intermetallic La2Ni3PtSn4 (P-4m2) by ML-r2SCAN meta-GGA → imaginary dielectric function ε2(633 nm) 13.7
intermetallic Ca4Pd3Au (Pmm2) by ML-r2SCAN meta-GGA → −Re(ε)/Im(ε) at a wavelength of 633 nm 0.38